Surrogate-model predictions

crystal & theory & remark & result \\
\hline
B27-TiB(001)/C15 PrMg2(100) interface & ML-estimated r²SCAN+rVV10 & - & work of separation per unit area 3.6 J/m2 \\
P63/mmc Ti2AlC(0001) on Fm-3m LaN(100) & ML-estimated r²SCAN+rVV10 & this method failed a lab check: work of separation & work of separation per unit area 2.48 J/m2 \\
Ir(001) on Mo2N(001) (anti-anatase structure) & ML-estimated r²SCAN+rVV10 & this method has passed no lab check, and failed one on pairs that react & interface separation energy 4.57 J/m2 \\
cubic TiN(100)/tetragonal LaOF(100) interface & ML-estimated r²SCAN+rVV10 & this method failed a lab check: work of separation & work of separation per unit area 1 J/m2 \\